Note: every value here is a machine-learned estimate of the named method's result; none was calculated or measured. Some random noise has been added.

For an extra S atom between lattice sites located at the Si (100)/a-Ga₀.₉Al₀.₁O₁.₅ boundary (remark: an idealized interface; a learned potential made the glass), the interfacial dopant segregation energy expected from surrogate DFT (r2SCAN) is about -2.35 eV.
The surrogate DFT (r2SCAN) prediction for the interface segregation energy (lowest-energy interface site minus semiconductor bulk site) of N on a host lattice site at the interface that Si (111) forms with Y (remark: an idealized interface) is about -1.6 eV.
If you need the interface segregation energy (lowest-energy interface site minus semiconductor bulk site) for B occupying one Si site at the interface of Nb on Si (110) (remark: an idealized interface), surrogate DFT (r2SCAN) gives -1.3 eV.
This section concerns O at an interstitial site sitting between the Pd film and the Si (110) surface (remark: an idealized interface), whose segregation energy in surrogate DFT (r2SCAN) is about -0.17 eV.
Applied to an interstitial Mn atom at the a-Si₀.₉Ge₀.₁O₂/Si (100) interface (remark: an idealized interface; a learned potential made the glass), surrogate DFT (r2SCAN) gives the interface segregation energy as -1.5 eV.
The surrogate DFT (r2SCAN) value of the segregation energy (dopant energy at the best interface site minus that inside the semiconductor) for the Te_Ge substitutional defect at the plane of contact between Mo₈P₅ and Ge (100) (remark: an idealized interface) is about -2.4 eV.
The surrogate DFT (r2SCAN) number for the dopant segregation energy (best interface site relative to the semiconductor interior, negative if the interface is preferred) of interstitial Mn at the interface between W₅Si₃ (W5Si3 type) and Si (111) (remark: an idealized interface) is -3.06 eV.
If surrogate DFT (r2SCAN) is used for Mg on the Si sublattice at the Si (110) face beneath a layer of Hf₅Ge₃ (Mn5Si3 type) (remark: an idealized interface), the resulting bulk-to-interface transfer energy (dopant energy at the best interface site minus that in the semiconductor) is -3.1 eV.
Surrogate DFT (r2SCAN) | the Al_Si substitutional defect at the Si (111) face beneath a layer of Sb (arsenic type) (remark: an idealized interface) | segregation energy (dopant energy at the best interface site minus that inside the semiconductor) | -0.3 eV
Q: What is the surrogate DFT (r2SCAN) segregation energy per dopant atom for a single In atom replacing Si at the interface between NiSi₂ and SiGe (110) (remark: an idealized interface)? A: about -0.4 eV.
For an extra Mo atom between lattice sites at the Ti₃Sb/Si (100) interface (remark: an idealized interface), the surrogate DFT (r2SCAN) minimum segregation energy (interface minus semiconductor interior, at the most favourable site) is -1.9 eV.
The surrogate DFT (r2SCAN) segregation energy (best interface site versus semiconductor bulk, negative values favour pile-up) for one C atom in an interstitial position at the interface that Ge (111) forms with Ni₂Si (remark: an idealized interface) is about -2.4 eV.
Density functional theory with surrogate DFT (r2SCAN) puts the segregation energy (minimum dopant energy over interface sites minus its energy within the semiconductor) for Sn at a site normally held by Si at the junction of PtIn₂ and Si (111) (remark: an idealized interface) at -0.5 eV.
As for a single Pd interstitial at an interface site in the CoSi₂/Si (111) stack (remark: an idealized interface), the segregation energy (final minus initial energy as the dopant leaves the semiconductor interior for the best interface site) with surrogate DFT (r2SCAN) comes out at -0.34 eV.
The surrogate DFT (r2SCAN) data give the segregation energy (negative when the best interface site is more stable than a site inside the semiconductor) for the Pd interstitial at the buried interface of a-Zr₀.₈Sc₀.₂O₁.₉-covered Ge (100) (remark: an idealized interface; a learned potential made the glass) as -0.3 eV.
Result for one S atom in an interstitial position in the interfacial region of La/Si (111) (remark: an idealized interface), surrogate DFT (r2SCAN) level, interface segregation energy (referenced to the dopant inside the semiconductor, negative if the best interface site attracts it): about -4.7 eV.
System: the Ta₂B/Si (100) heterointerface hosting an extra Mn atom between lattice sites (remark: an idealized interface); functional: surrogate DFT (r2SCAN); segregation energy: -2.4 eV.
